Machine-learning estimates for real and hypothetical materials:

Task: estimate the ML-r²SCAN+rVV10 result for a-(P$_{2}$O$_{5}$)$_{0.538}$(TeO$_{2}$)$_{0.385}$(SiO$_{2}$)$_{0.077}$ (remark: a learned potential made the glass).
Answer: density 3.57 g/cm³